Within ML-r2SCAN, a-Ge$_{37}$Ni$_{30}$S$_{21}$As$_{12}$ (remark: a learned potential made the glass) is found to have a static dielectric constant of 20.0.
Within ML-r2SCAN+U+rVV10 and HSE06, CoAuF6 (P-1) is found to have an electronic permittivity of 3.03.
Within ML-r2SCAN and r2SCAN+rVV10, monoclinic BaCa$_{5}$S$_{6}$ (barium calcium sulfide) (#12) is found to have a static permittivity of 11.8.
tetragonal Mg$_{2}$SiTe$_{4}$ (#82) was studied in ML-HSE06, where its estimated band gap equals 2.11 eV.
A neutral O vacancy (VO) in tetragonal CaCd$_{4}$O$_{5}$ (calcium cadmium oxide) (#87) (O-rich) was studied in ML-r2SCAN, where its defect formation energy equals 3.24 eV.
Within ML-r2SCAN with HSE06 band edges, Bi-site Pb (PbBi) in orthorhombic SrBi$_{2}$Ta$_{2}$O$_{9}$ (strontium bismuth tantalum oxide) (#36) (in the growth that favours it most) (remark: further charges may be stable) is found to have a formation energy with Fermi level in mid gap of 0.33 eV.
monoclinic Cu$_{2}$HgWPSe$_{3}$ (#8) was studied in ML-r2SCAN, where its static permittivity equals 12.7.
the SrSn$_{0.75}$Ge$_{0.25}$O$_{3}$/PbTi$_{0.25}$Ge$_{0.75}$O$_{3}$ heterojunction, coherently strained to (001)-oriented YGaO$_{3}$ was studied in an ML model of a dielectric-dependent hybrid + SOC (remark: this method failed a lab check), where its electron barrier from the first layer into the second equals -0.12 eV.
Within ML-r2SCAN, tetragonal intermetallic ZrPd$_{3}$Pt$_{20}$ (#140) is found to have a resistivity at 300 K of 20.3 μΩ cm.
Na7CuTa4Sb4O24 (P-4) was studied in ML-r2SCAN, where its shear modulus equals 94 GPa.
Within ML-r2SCAN+rVV10, amorphous K59In24Se17 oxide (remark: a learned potential made the glass) is found to have a formation energy of -1.81 eV/atom.
Within ML-HSE06, a P antisite on the Ta site (PTa) in tetragonal Ta$_{9}$PO$_{25}$ (#82) (remark: further charges may be stable) is found to have a transition level above valence band (0/-1) of 3.60 eV.
Within ML-r2SCAN, orthorhombic Ti$_{3}$In$_{2}$C (titanium indium carbide) (#65) is found to have an estimated band gap of 0.00 eV.
TiAl3 on GaSb(001) was studied in ML-r2SCAN, where its interface energy equals 1.13 J/m².
Cu(111) [Fm$\bar{3}$m] covered by La$_{2}$O$_{3}$(0001) [P$\bar{3}$m1], fit 3 was studied in ML-r2SCAN+rVV10 (remark: this method failed a lab check), where its work of separation equals 1.21 J/m².
orthorhombic Zr$_{4}$V$_{2}$C$_{3}$Sb$_{3}$ (#63) was studied in ML-r2SCAN, where its plasma frequency equals 2.55 eV.